Surrogate-model predictions

rhombohedral LaAlO3 in R-3c, nearest-neighbour pair of Se substituting for O and Ge occupying one La site
functional: surrogate HSE06
binding energy of the neutral pair: 0.97 eV

bulk hexagonal BN, Si on B's site next to interstitial Mn
functional: ML-predicted HSE06
energy released by the reaction Si_B(+1) + Mn_i(+1) → Si_B–Mn_i(+2): -0.52 eV

m-ZrO2, Ba_Zr substitution next to an extra, interstitial F atom
functional: ML-estimated HSE06
remark: shallow levels aren't counted
transition level above valence band (0/-1): 0.97 eV

germanium, Zn in place of one Ge atom beside a Sr atom occupying a Ge site
functional: ML-HSE06
binding energy (positive if they attract) (Sr_Ge(0) + Zn_Ge(-2) → Sr_Ge–Zn_Ge(-2)): 0.83 eV

SiC in P63mc, O migration by the interstitial mechanism, 4H, charge +2
functional: surrogate HSE06
diffusion barrier: 3.25 eV

monoclinic HfO2, extra Li atom between lattice sites immediately neighbouring one Mn atom in place of a host Hf atom
functional: ML-HSE06
remark: shallow levels aren't counted
+2/+1 level relative to the VBM: 0.8 eV

zinc-blende SiGe in F-43m, Be at a site normally held by Si and a single Nb atom replacing Ge on neighbouring sites, an ordered alloy
functional: ML-predicted HSE06
complex binding energy, Be_Si(-2) + Nb_Ge(+1) → Be_Si–Nb_Ge(-1): 1.04 eV

HfZrO4 in Pc, complex of Y substituting for Zr and a Cu interstitial, an ordered alloy
functional: estimated HSE06
remark: shallow levels aren't counted
thermodynamic charge transition level (+2/+1) from the valence band: 0.68 eV